| crystal | symmetry | method | result |
|---|---|---|---|
| rhombohedral Mg3MnBr8 | R-3m | ML-r²SCAN+U+rVV10 | ab-plane hole mass 2.22 m₀ |
| P-6m2 WN(0001) on Fm-3m PbTe(100) | - | ML-r²SCAN+rVV10 | interface dipole potential 1.40 eV |
| La2Au7Ga | P-4m2 | ML-r²SCAN | interband imaginary permittivity ε″ at 5 eV 6.97 |
| monoclinic La4Pt2Ga5 | P2/m | ML-r²SCAN | interband imaginary permittivity ε″ at 1.25 eV 30.8 |